{"formula": "glassy Al₂O₃–TiO₂–Y₂O₃–SiO₂ (43.8 mol% Al₂O₃, 33.8 mol% TiO₂, 10 mol% Y₂O₃, 12.3 mol% SiO₂)", "xc": "ML-r2SCAN with HSE06's shift", "remark": "a learned potential made the glass; this method failed a lab check", "estimated Tauc gap [eV]": 4.47}
{"formula": "Ba₂SnTe₃", "sg": "Pnma", "case": "Te antisite on the Sn site (Te_Sn)", "xc": "ML-r2SCAN with HSE06 band edges", "remark": "further charges may be stable", "(0/+1) donor level above the valence band [eV]": 0.34}